# Machine-learning estimates for possibly hypothetical materials

NaSbO3/CaZr0.5Ti0.5O3, pseudomorphic on SrTiO3(001) by an ML model of a dielectric-dependent hybrid+SOC (remark: this method failed a lab check) -> valence band offset of NaSbO3 with respect to CaZr0.5Ti0.5O3 -0.68 eV
Na6Ag9Sb3P2 (Cm) by ML-r2SCAN meta-GGA -> ρ(300 K) 56 micro-ohm cm
1L-Bi2Se3 on an As(01-12) electrode by ML-r2SCAN+rVV10 with HSE06 band edges (remark: this method failed a lab check) -> electron Schottky barrier -0.67 eV
NaPaAsN (P4/nmm) by ML-r2SCAN meta-GGA -> predicted bandgap 0.55 eV
ZrIn2Al4 (No. 139), (105) slab by ML-r2SCAN meta-GGA -> DFT-r2SCAN adsorption energy of atomic fluorine -1.69 eV
Zn2TiSe4 (No. 164) by ML-r2SCAN+rVV10 -> formation energy per atom -0.88 eV per atom
amorphous 52TeO2–35ZnO–13SiO2 (mol%) by ML-r2SCAN meta-GGA (remark: a learned potential made the glass) -> static relative permittivity 14.5
CaSn4Se5 (No. 71) by ML-r2SCAN+rVV10 -> electron effective mass 0.177 m₀